Estimates from a network trained on simulations for materials that may not exist (not simulated directly):

ML-r2SCAN+U run on BaLa2MnO5 in I4/mcm finished: hole effective mass = 8.6 m_e
ML-r2SCANh run on Pb₂HfO₄ in P4₂/mbc, No. 135 (remark: without LO-TO splitting) finished: maximum zone-center phonon frequency (no LO-TO splitting) = 672 cm⁻¹